Within ML-r²SCAN+U and HSE06, CrBiLa2O6 (#14) is found to have a static k value of 35.1.
The (110) surface of Ba2CdSbP (Cmc21) was studied in ML-r²SCAN+rVV10, where its γ_surf equals 0.67 J m-2.